Estimates, from a fitted model

# ML-estimated formation enthalpy [eV atom⁻¹]; ML-estimated room-temperature thermal conductivity [W/(m K)]
Cs2S3O10 -1.8 1.4
BaB15 -0.24 46
CuSb -0.03 37
rhombohedral HBrO3 (#167) -0.24 1.5
ZrAl2.38Zn0.62 -0.54 36
NiRe2 -0.06 40
rhombohedral RbNiO2 (#166) -1.3 3.6
manganese(III) chloride (MnCl3) -1.3 1.6
orthorhombic VHg (#63) 0.12 22
Y4O3 -2.7 13
Zn3MoO6 -1.9 2.3
SmIr -0.64 28
rubidium tetrabromopalladate (Rb2PdBr4) -1.4 1.0
PClOF8 -1.8 1.1
Cd2N6 0.53 3.0
CuO2V -1.9 5.0